Compound, Theory, Remark, eWF [eV]
TcLa–a-HfSiO4 interface, ML-r²SCAN, a learned potential made the glass; this method failed a lab check, 3.68
InMg on amorphous HfSiO4, ML-r²SCAN, a learned potential made the glass; this method failed a lab check, 3.74
CoSc–a-HfO2 interface, ML-r²SCAN, a learned potential made the glass; this method failed a lab check, 3.42
"largely disordered Lu3Mn–a-ZrO2 interface, with 2 O/nm² at the interface", ML-r²SCAN, a learned potential made the glass; this method failed a lab check, 3.47
Mo3Ba–a-SiO2 interface, ML-r²SCAN, a learned potential made the glass; this method failed a lab check, 2.94
PtGa–a-HfO2 interface, ML-r²SCAN, a learned potential made the glass; this method failed a lab check, 4.18
"Ca3V–a-HfO2 interface, with 4.5 O/nm² at the interface", ML-r²SCAN, a learned potential made the glass; this method failed a lab check, 3.30
"Sb3W–a-ZrO2 interface, with 7 O/nm² at the interface", ML-r²SCAN, a learned potential made the glass; this method failed a lab check, 4.90
crystalline VWN2–a-Al2O3 interface, ML-r²SCAN, a learned potential made the glass; this method failed a lab check, 3.79
"crystalline RuNb–a-HfO2 interface, with 2 O/nm² at the interface", ML-r²SCAN, a learned potential made the glass; this method failed a lab check, 4.21
Pb3Sn–a-HfO2 interface, ML-r²SCAN, a learned potential made the glass; this method failed a lab check, 4.17
"crystalline Hf3Al–a-ZrO2 interface, with 2 O/nm² at the interface", ML-r²SCAN, a learned potential made the glass; this method failed a lab check, 3.56